Machine-learning estimates, not calculations

At the estimated r2SCAN+rVV10 level, Fddd TiSi2(010) on P21 Te2O5(001) (remark: this method failed a lab check: work of separation) shows a work of separation of 2.06 J/m².

According to estimated r2SCAN+rVV10, the NbPd3 (112) [I4/mmm]/Bi2O3 (010) [P21/c] interface (remark: this method failed a lab check: work of separation) has a work of separation of 1.51 J/m².